Predictions of a model fitted to DFT for real and hypothetical materials (not simulated directly).

Calculations on Ca2HfO6Sn [No. 14] with ML-DFT-r2SCAN yield a Young's modulus of elasticity of 242 GPa.

With ML-DFT-r2SCAN, we obtain for MnO36Ra24W5 [No. 147] a Young's modulus of elasticity of 90 GPa.

With ML-DFT-r2SCAN, we obtain for BaFeInO4 [No. 36] a Young's modulus of elasticity of 82 GPa.

With ML-DFT-r2SCAN, we obtain for AsFe2Lu3W2 [No. 63] a Young's modulus of elasticity of 150 GPa.

With ML-DFT-r2SCAN, we obtain for B7PdScY2 [No. 63] a Young's modulus of elasticity of 332 GPa.

With ML-DFT-r2SCAN, we obtain for Al4LaNb2 [No. 139] a Young's modulus of elasticity of 160 GPa.

With ML-DFT-r2SCAN, we obtain for Cu16InIr4Mg3 [No. 139] a Young's modulus of elasticity of 161 GPa.

Calculations on MnCu3P2 [P4mm] with ML-DFT-r2SCAN yield a Young's modulus of elasticity of 122 GPa.

With ML-r²SCAN+rVV10, we obtain for Gd2Ge2O15Sn2W2 [No. 2] a Young's modulus of elasticity of 106 GPa.

With ML-DFT-r2SCAN, we obtain for SrNi2As2 [P4/nmm] a Young's modulus of elasticity of 119 GPa.

With ML-DFT-r2SCAN, we obtain for GeIrS3Sc [No. 62] a Young's modulus of elasticity of 113 GPa.

With ML-DFT-r2SCAN, we obtain for Ni5ZrZn6 [Cmmm] a Young's modulus of elasticity of 142 GPa.

Calculations on Al3Ca6NiZn [No. 157] with ML-DFT-r2SCAN yield a Young's modulus of elasticity of 41 GPa.

With ML-DFT-r2SCAN, we obtain for TiRh9Ga2 [P4/mmm] a Young's modulus of elasticity of 273 GPa.

Calculations on Mo8Ta3Zr16 [No. 194] with ML-DFT-r2SCAN yield a Young's modulus of elasticity of 119 GPa.

With ML-r²SCAN+rVV10, we obtain for Al2Ca3O6 [No. 4] a Young's modulus of elasticity of 117 GPa.